## Na₉Si₂Ge₃H₂Se₁₂(121) surface (space group No. 2)
ML-r2SCAN+rVV10 results
surface formation energy: 0.38 J/m^2

## Cs₂Rb₃MgH₇ (space group No. 11), Mg_Rb
ML-r2SCAN with HSE06 band edges results
remark: further charges may be stable
(+/0) level relative to the valence band maximum: 3.09 eV

## KNbO₃/BiIn₀.₂₅Ga₀.₇₅O₃, (001) orientation, at the in-plane lattice constant of PrScO₃
an ML model of a dielectric-dependent hybrid with spin–orbit coupling results
remark: this method failed a lab check
E_v(KNbO₃) - E_v(BiGa₀.₇₅In₀.₂₅O₃): -0.59 eV

## RbIO2F2 (space group Pca21)
ML-r2SCANh results
static relative permittivity: 5.95

## CuTe(001) deposited on SrNb₂O₆(010)
ML-r2SCAN+rVV10 with HSE06 band edges results
remark: this method failed a lab check
Schottky barrier to the conduction band: 1.67 eV

## matlockite-type PbBrF
ML-hybrid DFT (HSE06) results
predicted energy band gap: 3.78 eV

## CsBePaS4 (space group P21/m), Be on S's site
ML-hybrid DFT (HSE06) results
remark: further charges may be stable
(+/0) level relative to the valence band maximum: 1.81 eV

## monolayer HfSe₂ in contact with Mg(0001)
ML-r2SCAN+rVV10 results
unrelaxed interfacial cleavage energy: 0.55 J/m^2

## BaCa₂Ge₃O₉ (space group No. 2), N_O
ML-hybrid DFT (HSE06) results
remark: further charges may be stable
(0/−) level relative to the valence band maximum: 1.87 eV

## Ta₂Pd₂C₃(100) surface (space group No. 12)
an ML model of the study of adsorption in HSE06 (starting from r2SCAN+rVV10's structures) results
HSE06 adsorption energy of CO: -1.29 eV

## Al₆₆Zr₁₈B₁₆ glass
ML-DFT (r2SCAN) results
remark: a learned potential made the glass
mass per unit volume: 4.04 g/cm3

## amorphous 50.6SrO·20.5Al₂O₃·28.9SiO₂
ML-r2SCAN with HSE06's shift results
remark: a learned potential made the glass; this method failed a lab check
predicted optical band gap (Tauc): 5.52 eV

## SiB2CO2 (space group R3m)
ML-r2SCAN+rVV10 results
predicted energy band gap: 2.26 eV

## In₀.₀₆₂₅Al₀.₇₅Ga₀.₁₈₇₅As₀.₅₆₂₅P₀.₄₃₇₅/AlAs, (001) orientation, at the in-plane lattice constant of GaAs
ML-HSE06 with spin–orbit coupling results
remark: this method failed a lab check
E_v(In₀.₀₆₂₅Al₀.₇₅Ga₀.₁₈₇₅As₀.₅₆₂₅P₀.₄₃₇₅) - E_v(AlAs): -0.01 eV

## WC(11-20) deposited on HfS₂(0001)
ML-r2SCAN+rVV10 with HSE06 band edges results
remark: this method failed a lab check
Schottky barrier to the conduction band: 0.26 eV

## amorphous Ti₇₁Na₁₀N₁₉
ML-DFT (r2SCAN) results
remark: a learned potential made the glass
formation energy per atom (E_form): -0.50 eV atom⁻¹

## GaSb/Al₀.₈₇₅In₀.₁₂₅Sb, (001) orientation, at the in-plane lattice constant of GaP₀.₀₆₂₅Sb₀.₉₃₇₅
ML-HSE06 with spin–orbit coupling results
remark: this method failed a lab check
E_c(In₀.₁₂₅Al₀.₈₇₅Sb) - E_c(GaSb): 0.31 eV

## C₁₀H₁₄CuN₄O₁₂ (space group No. 2)
ML-DFT (r2SCAN) results
r2SCAN-calculated ε_inf: 2.81

## K₄Y₃PaS₈ (space group No. 166)
ML-r2SCAN+rVV10 results
ΔH_f: -2.08 eV atom⁻¹

## NaGaSiO4 (space group Pca21)
ML-DFT (r2SCAN) results
predicted energy band gap: 4.69 eV

## CaPd7Te2 (space group I4/mmm)
ML-DFT (r2SCAN) results
predicted energy band gap: 0.00 eV

## stannite-type Cu₂CdGeTe₄, Mg_Cu
ML-hybrid DFT (HSE06) results
remark: further charges may be stable
(+/0) level relative to the valence band maximum: 0.68 eV

## Fe6CoSi (space group R3m), (01-18) surface
ML-DFT (r2SCAN) results
surface formation energy: 2.41 J/m^2

## Ti4Fe3Ir2Sb3 (space group R3m)
ML-r2SCAN, quasi-harmonic to first order results
mean linear thermal expansion coefficient at 300 K from r2SCAN: 8.8 ppm/K

## amorphous 54SiO₂·46ZrO₂
ML-DFT (r2SCAN) results
remark: a learned potential made the glass
DC dielectric constant: 9.7

## GaO₂H(100)/Ni₃S₂(21-31) junction
ML-r2SCAN+rVV10 results
remark: this method failed a lab check
interfacial work of separation: 0.53 J/m^2

## Tc₃Au/a-Al₂O₃ interface
ML-DFT (r2SCAN) results
remark: a learned potential made the glass
work of separation with slabs frozen at the interface geometry: 1.08 J/m^2

## TiTa₅B₁₂(11-22) surface (space group No. 191)
ML-DFT (r2SCAN) results
surface formation energy: 2.09 J/m^2

## Tl₂PoHfO₆ (space group No. 225)
ML-DFT (r2SCAN) results
m_e*: 0.33 mₑ

## Re₂C (space group No. 194)
ML-DFT (r2SCAN) results
ΔH_f: 0.00 eV atom⁻¹

## amorphous Al61Si29Cr10 oxide
ML-r2SCAN with HSE06's shift results
remark: a learned potential made the glass; this method failed a lab check
predicted optical band gap (Tauc): 4.38 eV

## Ac₃Ru₄Ge₁₃ (space group No. 223)
ML-DFT (r2SCAN) results
intraband plasma frequency: 2.05 eV